Machine-learning estimates, not calculations

Si in Fd-3m, Sn interstitial in charge state +1, diamond-cubic
functional: estimated r2SCAN
migration barrier: 1.13 eV

Ga2O3 in C2/m, vanadium migration by the interstitial mechanism, β-phase, charge +2
functional: ML-r²SCAN
migration barrier: 0.89 eV

SiC in F-43m, N on C moving with a neighbouring V_C, q = 0, 3C
functional: ML-predicted HSE06
rate-limiting migration barrier: 3.99 eV

BeO in P63mc, Y atom at an interstitial site [+3], wurtzite
functional: ML-predicted r2SCAN
long-range migration barrier: 2.06 eV

HfZrO4 in Pc, Bi in interstitial configuration [-1], ordered ferroelectric
functional: estimated r2SCAN
activation energy for migration: 1.09 eV

bixbyite Sc2O3, +2 state of interstitial Cu atoms
functional: ML-predicted r2SCAN
migration barrier: 1.08 eV

GaN in P63mc, Fe on the Ga site paired with a Ga vacancy in charge state +2, wurtzite
functional: ML-estimated HSE06
diffusion barrier: 2.84 eV

La2O3, Co_i [-1], hexagonal
functional: ML-predicted HSE06
migration energy: 0.87 eV

HfO2 in Pca21, Te migration by the vacancy mechanism, polar orthorhombic, on O's site, paired with a vacancy of O, charge 0
functional: ML-HSE06
rate-limiting migration barrier: 3.76 eV

HfSiO4 in I41/amd, Mn migration by the interstitial mechanism, zircon-type, charge +2
functional: estimated r2SCAN
activation energy for migration: 0.33 eV

zinc-blende BAs, diffusing Mn interstitials in the +1 charge state
functional: ML-estimated r2SCAN
migration barrier: 1.82 eV

CdTe in F-43m, diffusing Au interstitials in the +1 charge state, zinc-blende
functional: surrogate HSE06
migration barrier: 0.49 eV

In2O3, Si_i [+2], bixbyite
functional: surrogate HSE06
kinetic barrier to long-range diffusion: 1.57 eV

anatase TiO2, interstitially diffusing Ni with charge 0
functional: ML-predicted r2SCAN
long-range migration barrier: 0.56 eV